Approximate values: calculated results with some random noise added.

For the metastable (+5/+4) charge transition level above the VBM of the ($\mathrm{N_{O}}$–$\mathrm{V_{O}}$) defect complex in IGZO (InGaZnO$_4$) (P2/m, no. 10, an ordered alloy) (remark: the host may rearrange around N_O–v_O(+4); N_O–v_O(+4) may not be converged), approximate HSE06 yields -0.4 eV.
Based on approximate HSE06, the metastable (−1/−2) charge transition level above the VBM for Ga on Si's site next to interstitial F in zinc-blende SiGe (F-43m, an ordered alloy) (remark: Ga_Si–F_i can rearrange into a lower defect) is estimated at 0.56 eV.
For a system consisting of the ($\mathrm{Ca_{Zr}}$–$\mathrm{Sr_{Zr}}$) defect complex in baddeleyite (zirconium dioxide), the approximate HSE06 metastable (−3/−4) charge transition level above the VBM is about 1.6 eV.
For Ga on Zn's site next to a vacancy of O in wurtzite ZnO (P63mc), approximate HSE06 gives the metastable (+3/+2) charge transition level above the VBM as 1.69 eV.
For the ($\mathrm{Ga_{Mg}}$–$\mathrm{N_{O}}$) defect complex in magnesium oxide (MgO), we find the approximate r2SCAN metastable (0/−1) charge transition level above the VBM to be about 5.45 eV.
Applied to the ($\mathrm{As_{Ge}}$–$\mathrm{N_{O}}$) defect complex in tetragonal germania (remark: As_Ge–N_O(+4) has rearranged away from the named sites; As_Ge–N_O(+4) may not be converged), approximate r2SCAN gives the metastable (+5/+4) charge transition level above the VBM as -1.10 eV.
Modelling the ($\mathrm{Ca_{Al}}$–$\mathrm{Cu_{i}}$) defect complex in sapphire (aluminum oxide) (remark: the host may rearrange around Ca_Al–Cu_i(-2)) with approximate HSE06, one finds that the metastable (−1/−2) charge transition level above the VBM is 7.29 eV.
Estimated metastable (−1/−2) charge transition level above the VBM for the ($\mathrm{B_{Si}}$–$\mathrm{Mg_{Si}}$) defect complex in β-silicon nitride (approximate r2SCAN): about 0.93 eV.
[approximate r2SCAN] The metastable (0/−1) charge transition level above the VBM for the ($\mathrm{N_{O}}$–$\mathrm{Y_{Hf}}$) defect complex in polar orthorhombic hafnia (Pca2$_1$, no. 29) is 1.25 eV.
Based on approximate HSE06, the metastable (−2/−3) charge transition level above the VBM for the ($\mathrm{N_{O}}$–$\mathrm{V_{Al}}$) defect complex in rhombohedral LAO (R-3c, no. 167) is estimated at 2.4 eV.
With exchange and correlation described by approximate HSE06, the metastable (+1/0) charge transition level above the VBM for Al on Si's site next to Y on Hf's site in HfSiO4 (I41/amd) (remark: the host may rearrange around Al_Si–Y_Hf(+1)) is about 0.61 eV.
For reference, the approximate r2SCAN metastable (+3/+2) charge transition level above the VBM for the ($\mathrm{C_{O}}$–$\mathrm{Sr_{Zr}}$) defect complex in m-zirconium dioxide is 1.4 eV.
If approximate r2SCAN is used for Al on Zr's site next to C on O's site in monoclinic ZrO2 (P21/c), the resulting metastable (0/−1) charge transition level above the VBM is about 3.3 eV.
Within the approximate HSE06 approximation, the metastable (+5/+4) charge transition level above the VBM for the ($\mathrm{Be_{Ga}}$–$\mathrm{N_{O}}$) defect complex in β-gallium(III) oxide (C2/m, no. 12) (remark: Be_Ga–N_O(+4) has rearranged away from the named sites; Be_Ga–N_O(+4) may not be converged; the host may rearrange around Be_Ga–N_O(+4)) takes the value about 0.31 eV.
